Properties predicted by machine learning for possibly hypothetical materials:

| compound | theory | interfacial energy σ [J/m2] |
|---|---|---|
| indium phosphide (110)–Ti<sub>2</sub>Pd<sub>3</sub> interface | ML-DFT (r2SCAN) | 0.11 |
| VRh on Si(110) | ML-DFT (r2SCAN) | -0.61 |
| zinc sulfide (110)–MoPt<sub>2</sub>Si<sub>3</sub> interface | ML-DFT (r2SCAN) | 1.21 |
| gallium nitride (000-1)–Au<sub>3</sub>Cu interface | ML-DFT (r2SCAN) | 1.22 |
| cadmium telluride (001)–CuAl interface | ML-DFT (r2SCAN) | 0.98 |
| zinc oxide (000-1)–YZn<sub>3</sub> interface | ML-DFT (r2SCAN) | -2.15 |
| AlGaSb<sub>2</sub> (110)–Pt<sub>3</sub>In interface | ML-DFT (r2SCAN) | -0.49 |
| gallium nitride (10-10)–YIr interface | ML-DFT (r2SCAN) | 0.23 |